ordered Mg<sub>0.5</sub>Hg<sub>0.5</sub>Se (#115), Mg-on-Hg antisite, under the most favorable growth conditions for the defect by ML-r²SCAN+rVV10 with HSE06 band edges (remark: further charges may be stable) => E<sub>f</sub>(q = +2, E<sub>F</sub> = E<sub>VBM</sub>) 0.69 eV
magnesium metagermanate (#148), Ca substituting for Ge, under the most favorable growth conditions for the defect by ML-r²SCAN with HSE06 band edges (remark: further charges may be stable) => E<sub>f</sub>(q = +2, E<sub>F</sub> = E<sub>VBM</sub>) 3.74 eV
zinc metastannate (#63), interstitial Zn, under the most favorable growth conditions for the defect by ML-r²SCAN with HSE06 band edges (remark: further charges may be stable) => E<sub>f</sub>(q = +2, E<sub>F</sub> = E<sub>VBM</sub>) -2.62 eV
AgYBaSe<sub>3</sub> (#63), Se-on-Y antisite, under the most favorable growth conditions for the defect by ML-r²SCAN with HSE06 band edges (remark: further charges may be stable) => E<sub>f</sub>(q = +2, E<sub>F</sub> = E<sub>VBM</sub>) 1.71 eV
Na<sub>2</sub>KP<sub>3</sub>O<sub>9</sub> (#2), C substituting for O, under the most favorable growth conditions for the defect by ML-r²SCAN with HSE06 band edges (remark: further charges may be stable) => E<sub>f</sub>(q = +2, E<sub>F</sub> = E<sub>VBM</sub>) -0.25 eV
Y<sub>3</sub>ScO<sub>6</sub> (#5), vacant O site, under the most favorable growth conditions for the defect by ML-r²SCAN with HSE06 band edges (remark: further charges may be stable) => E<sub>f</sub>(q = +2, E<sub>F</sub> = E<sub>VBM</sub>) -6.96 eV
Rh<sub>2</sub>MgF<sub>8</sub> (#14), S substituting for F, under the most favorable growth conditions for the defect by ML-r²SCAN with HSE06 band edges (remark: further charges may be stable) => E<sub>f</sub>(q = +2, E<sub>F</sub> = E<sub>VBM</sub>) 1.91 eV
BeCdS<sub>2</sub> (#122), vacant Cd site, under the most favorable growth conditions for the defect by ML-r²SCAN+rVV10 with HSE06 band edges (remark: further charges may be stable) => E<sub>f</sub>(q = +2, E<sub>F</sub> = E<sub>VBM</sub>) 1.03 eV
lead hexaselenohypodiphosphate (#148), Pb-on-Se antisite, under the most favorable growth conditions for the defect by ML-r²SCAN with HSE06 band edges (remark: further charges may be stable) => E<sub>f</sub>(q = +2, E<sub>F</sub> = E<sub>VBM</sub>) 0.29 eV
barium fluoride (#225), Cu interstitial defect, under the most favorable growth conditions for the defect by ML-r²SCAN with HSE06 band edges (remark: further charges may be stable) => E<sub>f</sub>(q = +2, E<sub>F</sub> = E<sub>VBM</sub>) -4.68 eV
Ga<sub>2</sub>BaSe<sub>4</sub> (#66), interstitial Se, under the most favorable growth conditions for the defect by ML-r²SCAN+rVV10 with HSE06 band edges (remark: further charges may be stable) => E<sub>f</sub>(q = +2, E<sub>F</sub> = E<sub>VBM</sub>) -0.22 eV
TaAg<sub>7</sub>Se<sub>6</sub> (#7), interstitial Se, under the most favorable growth conditions for the defect by ML-r²SCAN with HSE06 band edges (remark: further charges may be stable) => E<sub>f</sub>(q = +2, E<sub>F</sub> = E<sub>VBM</sub>) 0.82 eV
AlLuP<sub>2</sub> (#115), P-on-Al antisite, under the most favorable growth conditions for the defect by ML-r²SCAN with HSE06 band edges (remark: further charges may be stable) => E<sub>f</sub>(q = +2, E<sub>F</sub> = E<sub>VBM</sub>) 0.17 eV
CdGeAs2 (I-42d), As on Cd's site, in the growth that favours it most by ML-r²SCAN+rVV10 with HSE06 band edges (remark: further charges may be stable) => E<sub>f</sub>(q = +2, E<sub>F</sub> = E<sub>VBM</sub>) 1.53 eV
CdTe (P63mc), Te vacancy, in the growth that favours it most by ML-r²SCAN+rVV10 with HSE06 band edges (remark: further charges may be stable) => E<sub>f</sub>(q = +2, E<sub>F</sub> = E<sub>VBM</sub>) 0.29 eV
ZnRb<sub>2</sub>GeSe<sub>4</sub> (#121), vacant Zn site, under the most favorable growth conditions for the defect by ML-r²SCAN+rVV10 with HSE06 band edges (remark: further charges may be stable) => E<sub>f</sub>(q = +2, E<sub>F</sub> = E<sub>VBM</sub>) 0.85 eV